Lu₂NiO₄ (Pnma, orthorhombic) | ML-r2SCAN+U (remark: without LO-TO splitting) | top zone-centre optical mode: 690 1/cm
LaNb7Cr4Fe4 (R-3m) | ML-PBEsol+SOC | electron-phonon resistivity at 300 K: 122 uOhm cm
film of TaNi₂ on 3C-SiC(001) | ML-r²SCAN | interfacial energy γ: 1.53 J/m^2
Cd₀.₆₈₇₅Zn₀.₃₁₂₅Se/Al₀.₆₂₅In₀.₃₇₅As interface, strained to InP (001) | ML-HSE06+SOC (remark: this method failed a lab check) | band offset VBM(Zn₀.₃₁₂₅Cd₀.₆₈₇₅Se) − VBM(In₀.₃₇₅Al₀.₆₂₅As): -0.56 eV
glassy As₂₇Se₂₈Si₁₅Te₃₀ | an ML model of a learned potential | volumetric mass density: 4.28 g/cm3
(001)-oriented Ge₂SiAs₃ surface (C2/m, monoclinic) | ML-r²SCAN | ionization potential: 5.38 eV
amorphous W72Si20O8 at 2.234 g/cm³ | ML-r²SCAN (remark: a learned potential made the glass) | static relative permittivity: 18.0
InP₀.₃₁₂₅As₀.₆₈₇₅/InP₀.₆₂₅As₀.₃₇₅ interface, strained to InAs (001) | ML-HSE06+SOC (remark: this method failed a lab check) | band offset VBM(InAs₀.₆₈₇₅P₀.₃₁₂₅) − VBM(InAs₀.₃₇₅P₀.₆₂₅): 0.07 eV